Values estimated by a neural network for known or invented materials (not simulated directly).

the Si-terminated CoSi(111)/Sn(100) interface was studied in ML-r2SCAN+rVV10 (remark: this method failed a lab check), where its work of separation W_sep equals 1.97 J m⁻². Within ML-r2SCAN+rVV10, a film of NiGe(001) on CuAlTe2(001) (remark: this method failed a lab check) is found to have a work of separation W_sep of 1.17 J m⁻².